Estimated by a model fitted to DFT

The P-on-Hf substitution as a nearest neighbour of one Li atom in place of a host Zr atom in Hf0.5Zr0.5O2 in hafnia's polar orthorhombic form, with Hf and Zr in alternate (001) planes was studied in ML-estimated HSE06, where its binding energy (positive if they attract) (Li_Zr(-3) + P_Hf(+1) → Li_Zr–P_Hf(-2)) equals 1.12 eV.